Predictions of a model fitted to DFT for known or invented materials (not simulated directly):

With ML-r²SCAN+U, we obtain for FeZrF7 (Immm) a formation energy of -3.4 eV per atom. Calculations on Cr4AlB6 (Cmmm) with ML-r²SCAN yield a formation energy of -0.4 eV per atom. With ML-r²SCAN, we obtain for Sc6Sn2Si (P-62m) a formation energy of -0.7 eV per atom. Calculations on Mn5C2Si (I4/mmm) with ML-r²SCAN yield a formation energy of -0.1 eV per atom. Calculations on InTlCaBr6 (I4mm) with ML-r²SCAN+rVV10 yield a formation energy of -1.4 eV per atom. With ML-r²SCAN+rVV10, we obtain for NaMgHgPTe (P3m1) a formation energy of -0.6 eV per atom. With ML-r²SCAN+rVV10, we obtain for C4H3Cl2NS (P21/c) a formation energy of -0.1 eV per atom. Calculations on Sr3MgZnTe2O7 (P-1) with ML-r²SCAN yield a formation energy of -2.2 eV per atom. Calculations on Hf6Zn3Ga3CuIr (P4mm) with ML-r²SCAN yield a formation energy of -0.4 eV per atom. Calculations on CaAgPt2 (I4mm) with ML-r²SCAN yield a formation energy of -0.5 eV per atom. Calculations on Rh5PdGa6 (Immm) with ML-r²SCAN yield a formation energy of -0.7 eV per atom. With ML-r²SCAN, we obtain for LaPd2Al (P6_3/mmc) a formation energy of -0.9 eV per atom. Calculations on Pt7Zn4 (R-3m) with ML-r²SCAN yield a formation energy of -0.4 eV per atom. With ML-r²SCAN, we obtain for YCo2SnP (I4mm) a formation energy of -0.6 eV per atom. With ML-r²SCAN, we obtain for Ru4RhPt4 (I4/mmm) a formation energy of 0.0 eV per atom. Calculations on Sr3Sn2Si2 (Immm) with ML-r²SCAN yield a formation energy of -0.6 eV per atom. With ML-r²SCAN, we obtain for Ca2ZnIn (Pmma) a formation energy of -0.4 eV per atom. Calculations on CoPdN (P4/mmm) with ML-r²SCAN yield a formation energy of 0.2 eV per atom. With ML-r²SCAN+rVV10, we obtain for RhIrS3 (Pnma) a formation energy of -0.6 eV per atom. With ML-r²SCAN+U, we obtain for HgCr2AcO8 (I-4m2) a formation energy of -2.0 eV per atom. With ML-r²SCAN, we obtain for TaHfGeSi3 (P4mm) a formation energy of -0.4 eV per atom. With ML-r²SCAN, we obtain for Zn2Co3Ni (R-3m) a formation energy of 0.0 eV per atom. With ML-r²SCAN, we obtain for Mg3TcOs3N (P-43m) a formation energy of 0.0 eV per atom. With ML-r²SCAN, we obtain for Y3Sc7Rh4 (C2/m) a formation energy of -0.6 eV per atom.